Estimates, from a fitted model

Columns: ML-estimated energy gap [eV]; ML-estimated average atomic volume [Å³/atom]
Sb1.96Cu0.04Te3 (Pnma): 0.37, 32
La2Pt2O7 (lanthanum platinum oxide): 1.61, 13.2
Sr2Gd3Zr2N7 (strontium gadolinium zirconium nitride): 1.63, 15.0
Ca2Pb0.9Ge0.1O4: 2.98, 13.6
Ba4CaZn3SO7: 3.50, 17.4
TaCd2N3: 1.94, 14.1
CaSrSnS4 (calcium strontium tin sulfide): 2.59, 26
Sr3Bi(VO4)3: 2.64, 14.8
Ba0.2Fe0.8I2: 3.27, 36
BaPr0.2La1.8NiO5: 2.38, 15.1
LuNa0.5Rb0.5S2 (lutetium sodium rubidium sulfide): 3.89, 24
BaO0.17Se0.83: 3.10, 33
WSe1.6Te0.4: 1.46, 21
TeSeSn: 0.63, 29
LiNd0.6Lu0.4Mo3O8: 1.36, 11.6
K3CeSb2Au2Se10: 1.29, 29
Zn0.01Cd0.99Mn2P2 (zinc cadmium manganese phosphide): 1.02, 18.6
Mg1.96Ga0.04Ge (magnesium gallium germanide): 0.75, 22
Cl5N: 3.31, 24
Sr0.34Pb0.66Se: 1.27, 29
TeAs0.1In0.9: 0.71, 32
MnAg2Cl4: 3.51, 23
Si3NiP9Ru3S34: 1.73, 23
In0.03Ga0.97As (indium gallium arsenide): 1.36, 23
Si2H6Se0.95O0.05: 4.65, 15.0
Y0.998Sm0.002PO4 (I41/amd): 8.57, 11.9
Zn2WTeO7: 4.13, 13.9
K3NdNiI8 (potassium neodymium nickel iodide): 1.72, 39
GeSe0.3S0.7: 1.45, 21
RbYSe2 (rubidium yttrium selenide): 3.23, 30
Cu0.3Ni0.7O (copper nickel oxide): 2.01, 9.3
AlInAg2Te4 (aluminum indium silver telluride): 1.53, 31